Output of a DFT surrogate for materials that may not exist (not simulated directly).

formula, functional, remark, work of separation [J/m²]
Cr (110)/Ga₂O₃ (010) (β-gallia structure), ML-r²SCAN+rVV10, this method failed a lab check, 3.08
TiN(001) on KBr(110) (rock salt structure), ML-r²SCAN+rVV10, this method failed a lab check, 0.36
TiN(001) on PdCoO2(01−11) (delafossite structure), ML-r²SCAN+rVV10, this method failed a lab check, 2.42
V (110)/PtCoO₂ (112̄0) (delafossite structure), ML-r²SCAN+rVV10, this method failed a lab check, 4.83